Estimated by a model fitted to DFT

Task: estimate the ML-estimated HSE06 result for sodium on the hafnium site beside lutetium on the hafnium site in monoclinic HfO2 (remark: shallow levels aren't counted).
Answer: position of the -1/-2 level above the VBM 1.21 eV